Values estimated by a neural network for real and hypothetical materials (not first-principles results).

compound	functional	electron barrier [eV]
AgMg(110) on KTaO3(110) (cubic perovskite structure)	ML-r²SCAN+rVV10 with HSE06 band edges	-0.50
MgWO4 (−111) (wolframite type) with a CoAl (110) overlayer	ML-r²SCAN+rVV10 with HSE06 band edges	0.79
AlN (11−20) (wurtzite type) with a Mo (110) overlayer	ML-r²SCAN+rVV10 with HSE06 band edges	2.68
Ir(111) on Sc2Si2O7(110) (thortveitite structure)	ML-r²SCAN+rVV10 with HSE06 band edges	2.47
La(111) on Ca-ended CaZrO3(010) (orthorhombic perovskite structure)	ML-r²SCAN+rVV10 with HSE06 band edges	0.84
TiO2 (101) (rutile structure) with an Os (0001) overlayer	ML-r²SCAN+rVV10 with HSE06 band edges	0.82
Ca-terminated CaZrO3 (010) (orthorhombic perovskite type) with a RuAl (110) overlayer	ML-r²SCAN+rVV10 with HSE06 band edges	1.93
Ta2O5 (111) (B-type pentoxide type) with a TiAl (101) overlayer	ML-r²SCAN+rVV10 with HSE06 band edges	0.59
NaTaO3 (120) (orthorhombic perovskite type) with a CoAl (110) overlayer	ML-r²SCAN+rVV10 with HSE06 band edges	0.17
Sr-terminated SrZrO3 (010) (orthorhombic perovskite type) with a NiAl (110) overlayer	ML-r²SCAN+rVV10 with HSE06 band edges	1.48
Ag(001) on Sn-ended CaSnO3(010) (orthorhombic perovskite structure)	ML-r²SCAN+rVV10 with HSE06 band edges	1.39
TiO2 (101) (anatase structure) with a Co (0001) overlayer	ML-r²SCAN+rVV10 with HSE06 band edges	0.18
Hf-terminated SrHfO3 (101) (orthorhombic perovskite type) with a Sn (100) overlayer	ML-r²SCAN+rVV10 with HSE06 band edges	2.40
CaF2 (110) (fluorite type) with an Al3Sc (111) overlayer	ML-r²SCAN+rVV10 with HSE06 band edges	3.26
LaInO3 (100) (orthorhombic perovskite type) with a Pd (001) overlayer	ML-r²SCAN+rVV10 with HSE06 band edges	2.00
Ag(111) on BeO(11−20) (wurtzite structure)	ML-r²SCAN+rVV10 with HSE06 band edges	4.98
Sr-terminated SrHfO3 (101) (orthorhombic perovskite type) with a Sb (0001) overlayer	ML-r²SCAN+rVV10 with HSE06 band edges	3.75
Bi2O3 (010) (bismite type) with a Cu (111) overlayer	ML-r²SCAN+rVV10 with HSE06 band edges	1.25
Ag(111) on SnO2(101) (rutile structure)	ML-r²SCAN+rVV10 with HSE06 band edges	-0.10
KBr (001) (rock salt type) with an Au (001) overlayer	ML-r²SCAN+rVV10 with HSE06 band edges	2.95
Cd(0001) on SrF2(111) (fluorite structure)	ML-r²SCAN+rVV10 with HSE06 band edges	3.25
NaTaO3 (010) (orthorhombic perovskite type) with a CoAl (110) overlayer	ML-r²SCAN+rVV10 with HSE06 band edges	0.42
Cd(0001) on BaF2(110) (fluorite structure)	ML-r²SCAN+rVV10 with HSE06 band edges	3.46
Sn-terminated SrSnO3 (010) (orthorhombic perovskite type) with a Ta (110) overlayer	ML-r²SCAN+rVV10 with HSE06 band edges	0.15
In2O3 (11−20) (corundum structure) with a RuAl (110) overlayer	ML-r²SCAN+rVV10 with HSE06 band edges	-0.59
BaO (001) (rock salt type) with a Fe (110) overlayer	ML-r²SCAN+rVV10 with HSE06 band edges	0.68
Al3Sc(111) on WO3(−101) (monoclinic tungsten trioxide structure)	ML-r²SCAN+rVV10 with HSE06 band edges	-0.13
SrF2 (111) (fluorite type) with an Ag (111) overlayer	ML-r²SCAN+rVV10 with HSE06 band edges	3.66
PbWO4 (101) (scheelite type) with a Ni (001) overlayer	ML-r²SCAN+rVV10 with HSE06 band edges	1.86
La2O3 (0001) (A-type sesquioxide type) with an Au (001) overlayer	ML-r²SCAN+rVV10 with HSE06 band edges	3.03
Sn(100) on Sr-ended SrHfO3(010) (orthorhombic perovskite structure)	ML-r²SCAN+rVV10 with HSE06 band edges	2.17
SnO2 (100) (rutile type) with an Os (0001) overlayer	ML-r²SCAN+rVV10 with HSE06 band edges	0.17